Surrogate-model predictions

Q: What does ML-estimated r²SCAN+rVV10 give for a film of cubic MgAg(100) on orthorhombic Te2SO7(110) (remark: this method failed a lab check: work of separation)?
A: The work of separation is 1.71 J/m².

Task: estimate the ML-estimated r²SCAN+rVV10 result for I4/mmm NbGa3(112) on Pbcn Rh2O3(100) (remark: this method failed a lab check: work of separation).
Answer: work of separation 3.12 J/m²

Q: What does ML-estimated r²SCAN+rVV10 give for P63/mmc Hf(10-10) on Fm-3m SnF3(100) (remark: this method failed a lab check: work of separation)?
A: The work of separation is 3.22 J/m².

Task: estimate the ML-estimated r²SCAN+rVV10 result for a film of tetragonal Pd4S(110) on cubic AcH2(111).
Answer: work of separation 2.97 J/m²